1. amorphous Ti46Bi29Si15B10 oxide: ML-r2SCAN (remark: a learned potential made the glass) static dielectric constant 21
2. orthorhombic Ca2CoRhPd4 in Amm2: ML-r2SCAN Drude plasma frequency 3.2 eV
3. amorphous As54Te18Se12S16: ML-r2SCAN+rVV10 (remark: a learned potential made the glass) E_form 0.0 eV atom⁻¹
4. tetragonal ordered Mg0.75Zn0.25O in P4/mmm: ML-HSE06 predicted VBM–CBM gap 4.5 eV
5. cubic Tm3GaN(3 1 0) slab in Pm-3m: ML-r2SCAN E_vac − E_F 3.1 eV
6. monoclinic Li2HgSiTeSe3 in Cm, Se vacancy (V_Se), growth conditions giving the lowest defect formation energy: ML-r2SCAN+rVV10 with HSE06 band edges (remark: further charges may be stable) formation energy with the Fermi level at midgap 1.4 eV
7. monoclinic LiMoO2(PO4) in P21/c, O vacancy (V_O): ML-r2SCAN with HSE06 band edges (remark: further charges may be stable) (0/-1) acceptor level above the valence band 4.0 eV
8. SrTiPC in P-6m2: ML-r2SCAN, quasi-harmonic to first order direction-averaged linear expansion coefficient α_L(300 K) computed with the r2SCAN functional 10 ppm/K
9. Pt in Fm-3m, dilute Ag solute: ML-r2SCAN heat of solution with respect to the pure elemental solute 0.1 eV
10. a-(La2O3)0.448(SiO2)0.4(Y2O3)0.152: an ML model of a learned potential mass density ρ_m 5.3 g/cm3
11. tetragonal Sr2Pt3Al4Ge in P-4m2: ML-r2SCAN predicted VBM–CBM gap 0.0 eV
12. monoclinic Sr3Cu2O4 in C2/m, O-on-Sr antisite defect (O_Sr), growth conditions giving the lowest defect formation energy: ML-r2SCAN with HSE06 band edges (remark: further charges may be stable) formation energy with the Fermi level at midgap 2.7 eV
13. C2H6ClNO4Se2 in P21/c: ML-r2SCAN+rVV10 valence-band hole effective mass 6 mₑ
14. I4/mmm K2HgO2(001) on P-3m1 NiTe2(0001), fit 2: ML-r2SCAN+rVV10 (remark: this method failed a lab check) interfacial work of separation 0.3 J m-2
15. Al0.6La0.4O1.5–4H-SiC interface: ML-r2SCAN with hybrid band edges (remark: a learned potential made the glass; this method failed a lab check) conduction band offset (CBO, Al0.6La0.4O1.5 relative to 4H-SiC) 0.9 eV
16. tetragonal Tl2HgSiTe4 in P-4m2: ML-r2SCAN shear modulus G 11 GPa
17. cubic SrGePt4 in F-43m: ML-r2SCAN bulk modulus B_0 153 GPa
18. YNiBC in P4/nmm, (111) surface: an ML model of the study of adsorption in HSE06+D4 (starting from r2SCAN's structures) HSE06+D4 adsorption energy of fluorine -2.0 eV
19. amorphous Hf63Lu37 oxide: ML-r2SCAN+rVV10 (remark: a learned potential made the glass) material density 9.4 g/cm3
20. a-(HfO2)0.448(TiO2)0.402(Lu2O3)0.149: ML-r2SCAN with HSE06's shift (remark: a learned potential made the glass; this method failed a lab check) predicted optical band gap (Tauc) 4.3 eV
21. Ba0.8Ti0.2O1.2–InGaAs2 interface: ML-r2SCAN with hybrid band edges (remark: a learned potential made the glass; this method failed a lab check) conduction band offset (CBO, Ba0.8Ti0.2O1.2 relative to InGaAs2) 2.2 eV
22. monoclinic C8H8O2 in P21/c, Cl at the O position (Cl_O): ML-HSE06 (remark: further charges may be stable) (+1/0) donor level above the valence band 1.9 eV
23. cubic TaNb6GaNi7W6 in I-43m: ML-r2SCAN predicted VBM–CBM gap 0.0 eV
24. Ru2MnGe in Fm-3m, (110) surface: an ML model of the study of adsorption in HSE06+D4 (starting from r2SCAN's structures) HSE06+D4 adsorption energy of oxygen -0.4 eV
25. cubic Cs3Cu4F12(1 0 0) slab in Im-3m: ML-r2SCAN+rVV10 γ_surf 0.5 J m-2
26. LiNbOBr4 in C2, at 300 K: ML-r2SCAN+rVV10 isotopically pure κ_ph 1.9 W m-1 K-1
27. orthorhombic CaAlB3O7 in Cmme: ML-r2SCAN0 ε_s 10
28. Ag(111) on CaWO4(001) (scheelite structure): ML-r2SCAN+rVV10 with HSE06 band edges barrier height Φ_Bn 1.1 eV
29. YRh5–β-Ga2O3 (100) interface: ML-r2SCAN interfacial energy γ -0.6 J m-2
30. triclinic KTaO3 (potassium tantalate) in P-1: ML-r2SCAN average linear thermal expansion coefficient at 300 K 14 ppm/K
31. orthorhombic TmScS3 in Pnma: ML-GW (G0W0 from r2SCAN) (remark: 4f levels left out) predicted VBM–CBM gap 3.3 eV
32. orthorhombic CaTi2O5 in Cmcm: ML-HSE06 ε_inf 4.2